# Estimates from a network trained on simulations for known or invented materials (not calculations)

Formula	Space group	Case	Theory	Remark	Result
Al0.75Ga0.25Sb/In0.875Ga0.125As0.5P0.5 on InAs0.625P0.375(001)	-	-	ML-HSE06+SOC	this method failed a lab check	valence band offset ΔEv (positive if lower in the second layer) 0.56 eV
SrZr0.25Ge0.75O3/PbHf0.25Ti0.75O3 heterostructure, coherently strained to (001)-oriented K0.5Na0.5Ta0.25Nb0.75O3	-	-	an ML model of a dielectric-dependent hybrid+SOC	this method failed a lab check	conduction band offset ΔEc (positive if lower in the first layer) -1.05 eV
MoZn3Sc3Y8N6	Immm	-	ML-PBEsol+SOC	-	ρ(300 K) 73 micro-ohm cm
IrPdMnMg	I-4m2	-	ML-DFT-r2SCAN	-	intraband plasma frequency 3.15 eV
Sn2PbS5	Cmcm	(1 0 1) surface	ML-DFT-r2SCAN	-	valence band maximum below the vacuum level 5.94 eV
TaV2 in contact with Ge(111)	-	-	ML-DFT-r2SCAN	-	interface energy E_int 0.25 J m-2
Sc7Zn3	C2/m	-	ML-DFT-r2SCAN	-	K0 67 GPa
SnCaPd	P-6m2	-	ML-DFT-r2SCAN	-	predicted energy gap 0.00 eV
Pt7Ni2As	P4/nmm	(2 0 1) surface	ML-DFT-r2SCAN	-	workfunction 5.24 eV
Ca2Rh4Sn3	Cmce	-	ML-DFT (LDA)	-	predicted energy gap 0.00 eV
GaTaO4	Pbcn	Ga migration by the vacancy mechanism, charge: 3, path: the easiest	ML-HSE06 on a learned potential's paths	-	barrier height for migration 1.85 eV
Zn2SnO4(011) [spinel (111)]/MnSe(100) junction	-	-	ML-r2SCAN+rVV10	this method failed a lab check	interface separation energy 1.16 J m-2
FeMoTe4	P-1	-	ML-DFT-r2SCAN	-	predicted energy gap 0.00 eV
Li2SrTe2	Pnma	(2 1 0) surface, from the bulk band edges	ML-r2SCAN+rVV10	-	valence band maximum below the vacuum level 4.82 eV
strontium orthogermanate	P2_1/c	-	ML-r2SCAN+rVV10	-	K0 92 GPa
PtMoNb14	P4/mmm	(1 0 0) surface	ML-DFT-r2SCAN	-	r2SCAN-calculated hydrogen adsorption energy ΔE_H -1.07 eV
melt-quenched amorphous B0.43Si0.42La0.07Al0.08O1.71	-	-	ML-r2SCAN+rVV10	a learned potential made the glass	mass density 2.46 g/cc
VCa2TbO6	Cmcm	(1 1 0) surface, from the bulk band edges	ML-DFT-HSE06	4f levels left out	valence band maximum below the vacuum level 6.16 eV
Os(0001) coating on olivine-structured Mg2SiO4(100)	-	-	ML-r2SCAN+rVV10 with HSE06 band edges	-	n-type barrier height 3.66 eV
BaGeSi3	I4mm	-	ML-DFT-r2SCAN	-	ρ(300 K) 22.7 micro-ohm cm
Ga3PO7(11-20)/Ca4Bi2O(001)	-	-	ML-r2SCAN+rVV10 with HSE06 band edges	-	valence band offset ΔEv (positive if lower in the substrate) -4.50 eV
Sc3Se2	Pnma	-	ML-DFT-r2SCAN	-	formation energy per atom -1.45 eV/atom
Ni2CoLa	R-3m	-	ML-DFT-r2SCAN	-	intraband plasma frequency 2.83 eV
Ca2CeTe2OsO12	R3	-	ML-DFT-r2SCAN	-	me* 13.2 m₀